A fitted model's guesses for known or invented materials (not first-principles results).

ML-r2SCAN+rVV10 run on USn4Te7 [P-3m1] finished: predicted bandgap = 0.00 eV
ML-DFT (r2SCAN) run on NaKOsF6 [P312] finished: predicted bandgap = 0.69 eV
ML-r2SCAN+U run on Mg12O5F19 [P1] finished: predicted bandgap = 2.37 eV
ML-DFT (r2SCAN) run on CoAl5Nb6O24 [P1] finished: predicted bandgap = 1.54 eV